Machine-learning estimates, not calculations

ML-estimated HSE06 run on zinc-blende InP, missing P atom beside a Hf atom occupying an In site finished: binding energy (positive if they attract) (Hf_In(+1) + v_P(-1) → Hf_In–v_P(0)) = 0.44 eV
estimated HSE06 run on diamond cubic Si (space group Fd-3m), beryllium on the silicon site next to a chlorine atom at an interstitial site finished: energy lowering upon pairing, Be_Si(-2) + Cl_i(+1) → Be_Si–Cl_i(-1) = 1.55 eV
estimated HSE06 run on Hf0.5Zr0.5O2 in hafnia's polar orthorhombic form, with Hf and Zr in alternate (001) planes, nearest-neighbor pair of a silicon atom occupying a zirconium site and lanthanum substituting for zirconium finished: energy lowering upon pairing, La_Zr(0) + Si_Zr(+1) → La_Zr–Si_Zr(+1) = 0.64 eV
ML-predicted HSE06 run on wurtzite BeO, V_O defect immediately neighbouring the Li_i defect (remark: shallow levels aren't counted) finished: +3/+1 transition level relative to the CBM (downward) = 6.7 eV
ML-HSE06 run on zinc-blende AlAs (space group F-43m), complex of Hf in place of one Al atom and Sn substituting for Al (remark: shallow levels aren't counted) finished: E(+2/+1) − E_VBM = 1.62 eV
estimated HSE06 run on zinc-blende GaAs, F_As-Li_i complex (remark: shallow levels aren't counted) finished: E(+1/-1) − E_VBM = 0.88 eV
surrogate HSE06 run on bulk 2H-MoS2, magnesium on the molybdenum site paired with nitrogen replacing a sulfur atom (remark: shallow levels aren't counted) finished: ε(-2/-3) − E_V = 1.19 eV
ML-estimated r2SCAN run on Al2O3 (space group R-3c), Li on Al moving with a neighbouring V_Al [-5], corundum finished: rate-limiting migration barrier = 2.12 eV